MnPtIn (F-43m) was studied in ML-r2SCAN, where its light transmittance τv of a 10 nm layer equals 37.4 %.
ZrRu2BeB (P4/mmm) was studied in ML-r2SCAN, where its universal anisotropy index A^U equals 0.95.